Surrogate-model predictions

compound  system  method  neutral binding energy [eV]
alpha-Al2O3  P on O's site next to interstitial Cu  surrogate HSE06  5.37